Estimates for ideal, clean interfaces

{"formula": "film of LuMg (110) on PrHg (111)", "xc": "surrogate r2SCAN+rVV10", "interfacial work of separation [J/m²]": 1.86}
{"formula": "film of YAg (110) on BaMoO4 (101)", "xc": "surrogate r2SCAN+rVV10", "remark": "this method failed a lab check: work of separation", "interfacial work of separation [J/m²]": 1.29}
{"formula": "Na (110) in contact with C (001) (diamond structure)", "xc": "surrogate r2SCAN+rVV10", "remark": "this method failed its lab check", "interfacial work of separation [J/m²]": 1.21}
{"formula": "film of Ni2In3 (10-10) on ScCl3 (0001)", "xc": "surrogate r2SCAN+rVV10", "remark": "this method failed a lab check: work of separation", "interfacial work of separation [J/m²]": 0.3}
{"formula": "film of LiPb (11-20) on Sn (110)", "xc": "surrogate r2SCAN+rVV10", "interfacial work of separation [J/m²]": 0.95}
{"formula": "film of LaGa2 (10-12) on Sn (100)", "xc": "surrogate r2SCAN+rVV10", "interfacial work of separation [J/m²]": 1.72}
{"formula": "film of Co2AlSi2 (11-20) on CaF2 (111)", "xc": "surrogate r2SCAN+rVV10", "remark": "this method failed a lab check: work of separation", "interfacial work of separation [J/m²]": 0.51}
{"formula": "Fm-3m HfB12(110) on I4/mcm Fe2B(001)", "xc": "surrogate r2SCAN+rVV10", "interfacial work of separation [J/m²]": 4.75}
{"formula": "Fm-3m Ni(110) on I41/amd TbAsO4(100)", "xc": "surrogate r2SCAN+rVV10", "remark": "this method failed a lab check: work of separation", "interfacial work of separation [J/m²]": 1.28}
{"formula": "film of WC (11-20) on Ni (110)", "xc": "surrogate r2SCAN+rVV10", "interfacial work of separation [J/m²]": 4.08}
{"formula": "film of MoSi2 (001) on PdSe (001)", "xc": "surrogate r2SCAN+rVV10", "remark": "this method failed a lab check: work of separation", "interfacial work of separation [J/m²]": 2.28}
{"formula": "film of Na (110) on MnPd (110)", "xc": "surrogate r2SCAN+rVV10", "interfacial work of separation [J/m²]": 1.46}
{"formula": "AgMg (110) in contact with Ta-ended Ta2N (10−11) (ε-Fe2N type)", "xc": "surrogate r2SCAN+rVV10", "remark": "this method has passed no lab check, and failed one on pairs that react", "interfacial work of separation [J/m²]": 2.95}
{"formula": "film of Ba3As2O8 (01-12) on ilmenite-type CaSnO3 (10-14)", "xc": "surrogate r2SCAN+rVV10", "interfacial work of separation [J/m²]": 1.11}
{"formula": "film of YPt3 (100) on La2O2Se (01-11)", "xc": "surrogate r2SCAN+rVV10", "remark": "this method failed a lab check: work of separation", "interfacial work of separation [J/m²]": 1.46}
{"formula": "film of PtIn2 (111) on Mn2Au (001)", "xc": "surrogate r2SCAN+rVV10", "interfacial work of separation [J/m²]": 2.21}
{"formula": "P63/mmc Ti3Al(10-10) on P63/mmc Tc(0001)", "xc": "surrogate r2SCAN+rVV10", "interfacial work of separation [J/m²]": 4.99}
{"formula": "Fm-3m Au(110) on I-43m Pd16S7(110)", "xc": "surrogate r2SCAN+rVV10", "interfacial work of separation [J/m²]": 2.45}
{"formula": "film of Sr3As4 (110) on AgCu2PS4 (010)", "xc": "surrogate r2SCAN+rVV10", "interfacial work of separation [J/m²]": 0.68}
{"formula": "I41/amd WB(001) on P63/mmc Zn(0001)", "xc": "surrogate r2SCAN+rVV10", "interfacial work of separation [J/m²]": 2.41}
{"formula": "film of RuO2 (100) on LaCuOS (101)", "xc": "surrogate r2SCAN+rVV10", "remark": "this method failed a lab check: work of separation", "interfacial work of separation [J/m²]": 1.76}
{"formula": "film of TaRu (101) on Zr5Te4 (110)", "xc": "surrogate r2SCAN+rVV10", "interfacial work of separation [J/m²]": 2.03}
{"formula": "film of TaSi2 (10-10) on CdO (100)", "xc": "surrogate r2SCAN+rVV10", "remark": "this method failed a lab check: work of separation", "interfacial work of separation [J/m²]": 2.21}
{"formula": "Pd (001) in contact with Li2CO3 (001) (zabuyelite type)", "xc": "surrogate r2SCAN+rVV10", "remark": "this method failed a lab check: a work of adhesion's change between two substrates", "interfacial work of separation [J/m²]": 0.55}